amorphous hafnium-arsenic-selenium (25 at.% Hf, 60 at.% As and 15 at.% Se) was studied in ML-r²SCAN with HSE06's shift (remark: a learned potential made the glass; this method failed a lab check), where its estimated band gap energy by the Tauc method equals 1.7 eV.
a-Zr$_{19.7}$W$_{8.9}$Si$_{8.5}$O$_{22}$N$_{40.8}$ was studied in ML-r²SCAN with HSE06's shift (remark: a learned potential made the glass; this method failed a lab check), where its estimated band gap energy by the Tauc method equals 3.0 eV.
a-Ta$_{9.9}$Zr$_{8.9}$La$_{7.6}$Si$_{6.6}$O$_{67.1}$ was studied in ML-r²SCAN with HSE06's shift (remark: a learned potential made the glass; this method failed a lab check), where its estimated band gap energy by the Tauc method equals 5.1 eV.
amorphous zirconium-niobium-antimony-tellurium (26 at.% Zr, 16 at.% Nb, 17 at.% Sb and 41 at.% Te) was studied in ML-r²SCAN with HSE06's shift (remark: a learned potential made the glass; this method failed a lab check), where its estimated band gap energy by the Tauc method equals 1.6 eV.
amorphous Y50W50 oxide was studied in ML-r²SCAN with HSE06's shift (remark: a learned potential made the glass; this method failed a lab check), where its estimated band gap energy by the Tauc method equals 4.4 eV.
a-Nb$_{16.9}$Ga$_{6.2}$In$_{5.9}$Zr$_{3.6}$O$_{67.5}$ was studied in ML-r²SCAN with HSE06's shift (remark: a learned potential made the glass; this method failed a lab check), where its estimated band gap energy by the Tauc method equals 4.2 eV.
amorphous germanium-selenium-sulfur (25 at.% Ge, 37 at.% Se and 38 at.% S) was studied in ML-r²SCAN with HSE06's shift (remark: a learned potential made the glass; this method failed a lab check), where its estimated band gap energy by the Tauc method equals 2.0 eV.
a-Si$_{19.9}$Al$_{17.7}$O$_{54.3}$N$_{8.1}$ was studied in ML-r²SCAN with HSE06's shift (remark: a learned potential made the glass; this method failed a lab check), where its estimated band gap energy by the Tauc method equals 5.9 eV.
a-Hf$_{23.9}$B$_{11.3}$O$_{64.8}$ was studied in ML-r²SCAN with HSE06's shift (remark: a learned potential made the glass; this method failed a lab check), where its estimated band gap energy by the Tauc method equals 5.7 eV.
Within ML-r²SCAN with HSE06's shift, a-Si$_{19.7}$B$_{7.5}$Nb$_{3.4}$Zr$_{3.4}$O$_{66}$ (remark: a learned potential made the glass; this method failed a lab check) is found to have an estimated band gap energy by the Tauc method of 5.1 eV.
Within ML-r²SCAN with HSE06's shift, a-Si$_{30.2}$La$_{6.8}$Ga$_{3.2}$O$_{28.1}$N$_{31.6}$ (remark: a learned potential made the glass; this method failed a lab check) is found to have an estimated band gap energy by the Tauc method of 4.6 eV.
Within ML-r²SCAN with HSE06's shift, a-Si$_{15.3}$B$_{10}$Zn$_{6.9}$Al$_{6.1}$O$_{61.7}$ (remark: a learned potential made the glass; this method failed a lab check) is found to have an estimated band gap energy by the Tauc method of 5.4 eV.